Neither calculated nor measured, every value below is a machine-learned model's estimate of what the named method would find. Some random noise has been added.

Density functional theory with ML-estimated r2SCAN+rVV10 puts the relaxed film-substrate work of separation for bixbyite-type Sc2O3(110) covered first with 1/4 ML of H and then with Au(111) (remark: this method failed a lab check: a work of adhesion's change between two substrates) at 0.99 J/m².
Turning to the interface between Ni(111) and BaF2(111) (fluorite structure) containing a sheet density of 3.0e14 Si atoms per cm² (remark: not checked against measurements), the ML-estimated r2SCAN relaxed work of separation (impurity left on the energetically preferred surface) amounts to about 0.5 J/m².
Density functional theory with ML-estimated r2SCAN puts the dopant segregation energy (best interface site relative to the semiconductor interior, negative if the interface is preferred) for the VSi2 (CrSi2 type)/Si(110) heterointerface hosting a single Li interstitial (remark: an idealized interface) at about -0.75 eV.
ML-estimated HSE06 predicts the incremental interstitial binding energy for a vacancy whose nearest neighbours include three C in Ge (Fd-3m) with an extra Zr atom between lattice sites attached (remark: all defects neutral) to be 5.82 eV.
For reference, the ML-estimated HSE06 pair dissociation energy (energy needed to split the neutral pair into isolated neutral defects) for a defect pair in SiGe, ordered as zinc blende (the real alloy is random) with the Y_Ge substitutional defect next to an extra Ag atom between lattice sites is 2.86 eV.
Using ML-estimated HSE06, we find that the sequential binding energy (energy with which the preformed neutral cluster holds one further neutral interstitial) for an interstitial Ni atom bound to the vacancy-centred Ga3V cluster in germanium is 2.5 eV.
This section concerns Mg on the Si sublattice at the interface that Si(001) forms with amorphous Al2Mg2O5 (remark: an idealized interface; a learned potential made the glass), whose segregation energy (negative when the best interface site is more stable than a site inside the semiconductor) in ML-estimated r2SCAN is -1.7 eV.
Entry for the Co interstitial at the buried interface of Hf (hcp)-covered Si(001) (remark: an idealized interface): ML-estimated r2SCAN bulk-to-interface transfer energy (dopant energy at the best interface site minus that in the semiconductor) = -2.6 eV.
In this work, the segregation energy per atom (most stable interface position minus a position inside the semiconductor) for an extra vanadium atom between lattice sites at the interface of Hf2Si (CuAl2 type) on Ge(001) (remark: an idealized interface) at the ML-estimated r2SCAN level is about -2.8 eV.
The pairwise binding energy for a single Fe atom replacing Be next to the O vacancy in wurtzite BeO (remark: all defects neutral), according to ML-estimated HSE06, is about 1.1 eV.
ML-estimated HSE06 | interstitial W and a single Pd interstitial on neighbouring sites in MoS2 (P63/mmc) | binding energy (energy released when two neutral defects form a neutral pair) | about 0.5 eV
Next is cuprite Cu2O with Hf at a site normally held by Cu sitting right next to Ga substituting for Cu, where ML-estimated HSE06 puts the pair binding energy (energy of the isolated neutral defects minus that of the neutral pair) at 1.7 eV.
Note that the ML-estimated r2SCAN relaxed separation energy per unit area for the NiAl(110)/TiB(101) (FeB structure) stack with a sheet density of 2.9e14 C atoms per cm² between the layers (remark: not checked against measurements) is about 2.2 J/m².
For the 1NN complex of the W interstitial with a substitutional Si atom in germanium (remark: all defects neutral), the binding energy expected from ML-estimated HSE06 is about 0.5 eV.
We report the ML-estimated HSE06 pair binding strength (energy by which the neutral pair lies below its separate neutral constituents) for a complex of one Zn atom in an interstitial position and F at a site normally held by S at nearest-neighbour separation in ZnS (F-43m) as 1.6 eV.
In the case of the W(110)/Ta2C(01-11) (anti-CdI2 structure) boundary decorated with H at 3/4 monolayer coverage (remark: this method has passed no lab check, and failed one on pairs that react), the relaxed separation energy per unit area from ML-estimated r2SCAN+rVV10 is about 3.5 J/m².
